Surrogate-model predictions for known or invented materials (not simulated directly):

With ML-r2SCAN and PBEsol, we obtain for Al3NbO7 [C2] a refr. index of 2.01.